Surrogate-model predictions for possibly hypothetical materials (not first-principles results).

We ran ML-DFT (r2SCAN) on Pd$_{6}$Pt$_{16}$Si$_{7}$ (Fm$\bar{3}$m) and found that its phonon free energy at 200 K is 2 meV atom⁻¹.
When LuAgOS (P4bm) is calculated with ML-DFT (r2SCAN), the phonon free energy at 200 K is 14 meV atom⁻¹.
When Ba2CuMoO6 (Fm-3m) is calculated with ML-DFT (r2SCAN), the phonon free energy at 200 K is 40 meV atom⁻¹.
We ran ML-r²SCAN+rVV10 on Mn9Hg3Te2Se4S6 (Pm) and found that its phonon free energy at 200 K is -2 meV atom⁻¹.
When MgCl$_{2}$ (magnesium chloride) (Pna2$_{1}$) is calculated with ML-r²SCAN+rVV10, the phonon free energy at 200 K is 14 meV atom⁻¹.
We ran ML-DFT (r2SCAN) on Y3Ti4AgGe6Ru7 (Pm) and found that its phonon free energy at 200 K is 15 meV atom⁻¹.
When Dy$_{2}$SiO$_{5}$ (P2$_{1}$/c) is calculated with ML-DFT (r2SCAN), the phonon free energy at 200 K is 64 meV atom⁻¹.
We ran ML-DFT (r2SCAN) on CAlS$_{2}$ (C2/c) and found that its phonon free energy at 200 K is 58 meV atom⁻¹.
When Pb2S3 (Cmcm) is calculated with ML-r²SCAN+rVV10, the phonon free energy at 200 K is -8 meV atom⁻¹.
When CaH$_{2}$ (calcium hydride) (Fm$\bar{3}$m) is calculated with ML-DFT (r2SCAN), the phonon free energy at 200 K is 115 meV atom⁻¹.
We ran ML-r²SCAN+rVV10 on Ga2P2HCl (P21/m) and found that its phonon free energy at 200 K is 55 meV atom⁻¹.
When FeGa$_{2}$(PO$_{4}$)$_{3}$ (C2) is calculated with ML-r²SCAN+U, the phonon free energy at 200 K is 82 meV atom⁻¹.
When Ba$_{2}$GaH$_{3}$O$_{6}$ (P6$_{3}$/m) is calculated with ML-DFT (r2SCAN), the phonon free energy at 200 K is 107 meV atom⁻¹.
When CsBH$_{2}$ (Pnma) is calculated with ML-DFT (r2SCAN), the phonon free energy at 200 K is 115 meV atom⁻¹.
When LiSeH (P4/nmm) is calculated with ML-r²SCAN+rVV10, the phonon free energy at 200 K is 73 meV atom⁻¹.
We ran ML-DFT (r2SCAN) on Ag$_{2}$MgGeS$_{4}$ (C2/m) and found that its phonon free energy at 200 K is 9 meV atom⁻¹.
We ran ML-DFT (r2SCAN) on Zn$_{2}$HfSnO$_{6}$ (Fm$\bar{3}$m) and found that its phonon free energy at 200 K is 46 meV atom⁻¹.
When Na$_{2}$MgFe$_{3}$MoO$_{8}$ (R3) is calculated with ML-r²SCAN+U, the phonon free energy at 200 K is 54 meV atom⁻¹.
When ScAl(BO$_{3}$)$_{2}$ (R$\bar{3}$) is calculated with ML-DFT (r2SCAN), the phonon free energy at 200 K is 103 meV atom⁻¹.
We ran ML-DFT (r2SCAN) on Sc4Si3P (Cmmm) and found that its phonon free energy at 200 K is 33 meV atom⁻¹.
When Zn$_{2}$Ge$_{2}$As$_{3}$ (R3) is calculated with ML-DFT (r2SCAN), the phonon free energy at 200 K is 2 meV atom⁻¹.
When HgSeS3 (P31) is calculated with ML-DFT (r2SCAN), the phonon free energy at 200 K is 0 meV atom⁻¹.
We ran ML-DFT (r2SCAN) on SrCaZr2Ge2O10 (P4/nmm) and found that its phonon free energy at 200 K is 56 meV atom⁻¹.
When CuRuS$_{4}$ (P2/m) is calculated with ML-DFT (r2SCAN), the phonon free energy at 200 K is 32 meV atom⁻¹.
We ran ML-DFT (r2SCAN) on CsLaSiO$_{4}$ (P2$_{1}$/c) and found that its phonon free energy at 200 K is 49 meV atom⁻¹.
We ran ML-DFT (r2SCAN) on Sc$_{2}$Co (C2/m) and found that its phonon free energy at 200 K is 12 meV atom⁻¹.
When Mg$_{2}$AlB$_{2}$Ir$_{3}$S$_{11}$ (P3m1) is calculated with ML-DFT (r2SCAN), the phonon free energy at 200 K is 46 meV atom⁻¹.
When TbFeGe (P4/nmm) is calculated with ML-DFT (r2SCAN), the phonon free energy at 200 K is 1 meV atom⁻¹.
We ran ML-r²SCAN+rVV10 on K$_{2}$Pb$_{2}$O$_{3}$ (I2$_{1}$3) and found that its phonon free energy at 200 K is 10 meV atom⁻¹.
We ran ML-DFT (r2SCAN) on SrInSe$_{2}$ (P4/mmm) and found that its phonon free energy at 200 K is -21 meV atom⁻¹.
We ran ML-r²SCAN+U on Fr$_{3}$CoF$_{6}$ (P$\bar{1}$) and found that its phonon free energy at 200 K is 1 meV atom⁻¹.
We ran ML-DFT (r2SCAN) on Hg$_{2}$BeO$_{3}$ (Imm2) and found that its phonon free energy at 200 K is 37 meV atom⁻¹.